Estimated by a model fitted to DFT

ML-HSE06 gives substitutional Bi on the Si site as a nearest neighbour of P substituting for Si in 4H-SiC (space group P63mc) a binding energy (positive if they attract) (Bi_Si(+1) + P_Si(+1) → Bi_Si–P_Si(+2)) of -0.39 eV.
ML-predicted HSE06 gives Cu substituting for Ti with substitutional Si on the Ti site as its nearest neighbour in rutile TiO2 (space group P42/mnm) (remark: shallow levels aren't counted) a transition level above valence band (-1/-2) of 1.27 eV.